Surrogate-model predictions

{"formula": "wurtzite GaN", "sg": "P63mc", "case": "Fe on Ga's site next to interstitial Cr", "xc": "estimated HSE06 hybrid DFT", "binding energy Eb (energy cost of separating the pair) for Fe_Ga^{0} + Cr_i^{+} ⇌ (Fe_Ga-Cr_i)^{+} [eV]": 1.03}
{"formula": "cubic yttrium oxide", "sg": "Ia-3, cubic", "case": "complex of an aluminum-for-yttrium substitution and a phosphorus-for-oxygen substitution (Al_Y–P_O)", "xc": "estimated HSE06 hybrid DFT", "binding energy Eb (energy cost of separating the pair) for Al_Y^{0} + P_O^{7+} ⇌ (Al_Y-P_O)^{7+} [eV]": 2.47}